A fitted model's guesses for possibly hypothetical materials

ML-r²SCAN run on Pd2Ir6Ag3La3 [C2/c, monoclinic] finished: shear modulus = 54 GPa
ML-r2SCAN with HSE06's shift run on amorphous Sb40Hf60 (remark: a learned potential made the glass; this method failed a lab check) finished: predicted Tauc gap = 2.32 eV